Estimates for ideal, clean interfaces

Within surrogate r²SCAN+rVV10, Cu2ZnSnS4(100) covered by Cu2WS4(001) is found to have a work of separation of 0.23 J/m². Within surrogate r²SCAN+rVV10, NbRh3(110) covered by Y3Ge5(011) is found to have a work of separation of 4.28 J/m². Within surrogate r²SCAN+rVV10, V5Si3(110) covered by Co2MnSi(110) is found to have a work of separation of 4.5 J/m². Within surrogate r²SCAN+rVV10, rhombohedral MoS2(0001) covered by YScO3(100) is found to have a work of separation of 0.45 J/m². Within surrogate r²SCAN+rVV10, I4/mcm Ir3Si(110) on R-3m Ge4As2Te7(0001) (remark: this method failed a lab check: work of separation) is found to have a work of separation of 2.9 J/m². CuAlTe2(103) covered by Ta2GaC(0001) was studied in surrogate r²SCAN+rVV10 (remark: this method failed a lab check: work of separation), where its work of separation equals 2.56 J/m². Within surrogate r²SCAN+rVV10, Sb2S3(100) covered by Ir2P(100) (remark: this method failed a lab check: work of separation) is found to have a work of separation of 2.25 J/m². Within surrogate r²SCAN+rVV10, InAs(110) covered by Ba2ZnN2(110) is found to have a work of separation of 0.98 J/m².